PdTa2Se2O4 (C2/m, no. 12) by ML-hybrid DFT (HSE06) -> estimated energy band gap 0.3 eV
In0.375Al0.625P/Al0.8125Ga0.1875Sb interface, pseudomorphic on InP(001) by ML-HSE06 + SOC (remark: this method failed a lab check) -> valence band step from Al0.8125Ga0.1875Sb to In0.375Al0.625P -1.1 eV
In2ZnGeN4 (I-4, no. 82) by ML-r²SCAN+rVV10 -> valence-band hole effective mass 1.0 m0
Co2Cr2EuB16C2 (P2/m, no. 10), (101) slab by ML-DFT (r2SCAN) -> adsorption energy E_ads of H at the r2SCAN level -1.0 eV